Estimates for ideal, clean interfaces

## γ′-Cu3Al (100) on top of hexagonal Co (10-11)
ML-predicted r2SCAN+rVV10 results
work of separation W_sep: 4.07 J/m^2

## rhombohedral KLuS2 (10-14) on top of orthorhombic BaSiO3 (001)
ML-predicted r2SCAN+rVV10 results
work of separation W_sep: 0.67 J/m^2